Calculated results with some random noise added

β-Ga₂O₃ (space group C2/m), C_O-Fe_Ga pair by approximate HSE06 hybrid DFT (remark: the host may rearrange around C_O–Fe_Ga(+5); C_O–Fe_Ga(+5) may not be converged) => (5+/3+) CTL above the VBM 1.78 eV
monoclinic ZrO2 (space group P21/c), Ge on Zr's site next to Nb on Zr's site by approximate HSE06 hybrid DFT => (1+/1−) CTL above the VBM 3.33 eV
4H-SiC, complex of a sulfur dopant on a carbon site and a vanadium dopant on a silicon site by approximate HSE06 hybrid DFT => (2+/1+) CTL above the VBM 1.36 eV
ordered Hf₀.₅Zr₀.₅O₂ (space group Pc), F_O-Sr_Hf pair, ordered mixed crystal by approximate HSE06 hybrid DFT (remark: the host may rearrange around F_O–Sr_Hf(+2); the host may rearrange around F_O–Sr_Hf(+1)) => (2+/1+) CTL above the VBM 0.94 eV
baddeleyite-type HfO₂, S_O-Nᵢ pair by approximate HSE06 hybrid DFT (remark: S_O–N_i(+1) can rearrange into a lower defect; S_O–N_i(-1) can rearrange into a lower defect; S_O–N_i can rearrange into a lower defect; a level of S_O–N_i may be missing) => (1+/1−) CTL above the VBM 3.62 eV
theta-Al₂O₃ (space group C2/m), N_O-V_O pair by approximate HSE06 hybrid DFT (remark: a lower state of N_O–v_O(+2) may be missing) => (2+/1+) CTL above the VBM 1.64 eV
ZnTe (space group F4̄3m), Al_Zn-N_Te pair by approximate HSE06 hybrid DFT (remark: at or just beyond a band edge in HSE06) => (0/1−) CTL above the VBM 1.84 eV
zinc-blende GaAs (space group F-43m), As on Ga's site next to Te on As's site by approximate HSE06 hybrid DFT => (1+/0) CTL above the VBM 1.3 eV
A-type La₂O₃, N_O-V_La pair by approximate HSE06 hybrid DFT (remark: the host may rearrange around N_O–v_La(0)) => (1+/0) CTL above the VBM 1.87 eV
wurtzite GaN (space group P63mc), F on N's site next to a vacancy of Ga by approximate HSE06 hybrid DFT => (2+/1+) CTL above the VBM 0.8 eV
HfSiO₄ (space group I4₁/amd), Ti_Hf-V_Si pair by approximate HSE06 hybrid DFT (remark: Ti_Hf–v_Si(-4) may not be converged; the host may rearrange around Ti_Hf–v_Si(-5); Ti_Hf–v_Si(-5) may not be converged; Ti_Hf–v_Si can rearrange into a lower defect) => (4−/5−) CTL above the VBM 6.13 eV
zincite (ZnO), In_Zn-Sn_Zn pair by approximate HSE06 hybrid DFT => (3+/2+) CTL above the VBM 1.69 eV
CuAu-I ordered InGaAs2 (space group P-4m2), vacancy of As next to a vacancy of Ga, an ordered alloy by approximate HSE06 hybrid DFT (remark: at or just beyond a band edge in HSE06) => (1+/0) CTL above the VBM 0.63 eV
2H-WSe2 (space group P63/mmc), Re on W's site next to interstitial H by approximate HSE06 hybrid DFT => (1+/0) CTL above the VBM 1.1 eV
c-In₂O₃, V_In by approximate HSE06 hybrid DFT (remark: the host may rearrange around v_In(+1)) => (1+/0) CTL above the VBM 1.08 eV
h-BN, B_N-Hᵢ pair by approximate HSE06 hybrid DFT => (1+/0) CTL above the VBM 0.22 eV
c-Si, Cᵢ-Fᵢ pair by approximate HSE06 hybrid DFT => (0/1−) CTL above the VBM 0.27 eV
wurtzite AlN, B_Al-Mg_Al pair by approximate HSE06 hybrid DFT => (0/1−) CTL above the VBM 1.53 eV
β-Si₃N₄, C_Si-Mg_Si pair by approximate HSE06 hybrid DFT (remark: the host may rearrange around C_Si–Mg_Si(+1)) => (1+/0) CTL above the VBM 0.19 eV
zinc-blende InP, S_P-Sn_In pair by approximate HSE06 hybrid DFT => (2+/0) CTL above the VBM 1.32 eV
alpha-quartz SiO2 (space group P3221), B on Si's site next to C on O's site by approximate HSE06 hybrid DFT (remark: B_Si–C_O(-3) has rearranged away from the named sites; B_Si–C_O(-3) may not be converged) => (2−/3−) CTL above the VBM 6.29 eV
diamond (C), Hᵢ by approximate HSE06 hybrid DFT => (1+/0) CTL above the VBM 1.63 eV
B1 MgO, Al_Mg-N_O pair by approximate HSE06 hybrid DFT => (2+/1+) CTL above the VBM 0.6 eV